# Properties predicted by machine learning for possibly hypothetical materials

We ran ML-r2SCAN+rVV10 on NiAl(110) on rutile-type RuO2(101) (remark: this method failed a lab check) and found that its work of separation W_sep is 2.7 J/m^2.
When Ba2MgO9Zr3 (P4/mmm, #123) is calculated with ML-r2SCAN+rVV10, the shear modulus is 105 GPa.
We ran ML-r2SCAN+rVV10 on a film of ThNiSn(110) on cubic GeTe(100) (remark: this method failed a lab check) and found that its work of separation W_sep is 1.7 J/m^2.
We ran ML-HSE06 on ScAgSn (P63mc) and found that its estimated bandgap is 0.0 eV.